Surrogate-model predictions

crystal; theory; work of separation [J/m²]
P4/ncc Sr3SiO5(101) on P63mc CuI(10-10); ML-r2SCAN+rVV10; 0.75